ML estimates for real and hypothetical materials (not calculations).

At the ML-r²SCAN level, SrCaPd$_{2}$P$_{2}$ [Fmmm] shows a plasma frequency of 3.48 eV.

At the ML-r²SCAN level, Zn$_{15}$Ni$_{6}$GeIrAu [Cmcm] shows a plasma frequency of 4.15 eV.

At the ML-r²SCAN level, TiScMo$_{2}$ [Fm-3m] shows a plasma frequency of 6.30 eV.

According to ML-r²SCAN+U, Mn2MoO6 [P42/mnm] has a plasma frequency of 1.44 eV.

According to ML-r²SCAN, Hf$_{4}$Ge$_{5}$Si$_{2}$ [P2/m] has a plasma frequency of 3.50 eV.

According to ML-r²SCAN+rVV10, PtBi4 [C2/c] has a plasma frequency of 3.51 eV.

According to ML-r²SCAN, La3Pd2Ag3 [Cmcm] has a plasma frequency of 2.64 eV.

At the ML-r²SCAN level, MgSc$_{5}$Mn$_{6}$Al$_{2}$ [C2/c] shows a plasma frequency of 1.52 eV.

According to ML-r²SCAN, Nb10Ge7 [P-31m] has a plasma frequency of 2.66 eV.

According to ML-r²SCAN, LiPt$_{7}$ [Fm-3m] has a plasma frequency of 6.89 eV.

At the ML-r²SCAN level, Sc6Ru5Pd [Immm] shows a plasma frequency of 5.69 eV.

According to ML-r²SCAN, Y$_{7}$Sb$_{4}$TePbS$_{7}$ [P4/mmm] has a plasma frequency of 4.35 eV.

At the ML-r²SCAN+rVV10 level, Ag3RuBr8 [C222] shows a plasma frequency of 1.23 eV.

At the ML-r²SCAN level, Sc$_{4}$RhO$_{5}$ [P4/mmm] shows a plasma frequency of 4.25 eV.

At the ML-r²SCAN level, Sc$_{3}$Tl [P6$_{3}$/mmc] shows a plasma frequency of 2.45 eV.

According to ML-r²SCAN, Co$_{5}$Cu$_{4}$ [I4/mmm] has a plasma frequency of 6.42 eV.

At the ML-r²SCAN level, Zn7In7Ga29Sn7 [C2/m] shows a plasma frequency of 4.39 eV.

According to ML-r²SCAN, ZnGa$_{12}$Al$_{6}$ [R-3] has a plasma frequency of 6.52 eV.

At the ML-r²SCAN level, ScFe$_{2}$Cu$_{6}$Ni$_{2}$C$_{3}$ [P4/mmm] shows a plasma frequency of 2.64 eV.

According to ML-r²SCAN, Ba$_{3}$Mn$_{2}$Ge$_{3}$Rh [P4/nmm] has a plasma frequency of 1.40 eV.

At the ML-r²SCAN level, Pt$_{2}$AuRu$_{6}$ [C2/m] shows a plasma frequency of 4.69 eV.

According to ML-r²SCAN, Ca$_{2}$AgZn$_{6}$ [P-1] has a plasma frequency of 4.82 eV.

At the ML-r²SCAN level, Cu7Co [Fm-3m] shows a plasma frequency of 5.39 eV.

At the ML-r²SCAN level, Sr$_{2}$Ag$_{4}$Sn$_{7}$Pd$_{6}$Pt$_{3}$ [Pm] shows a plasma frequency of 4.09 eV.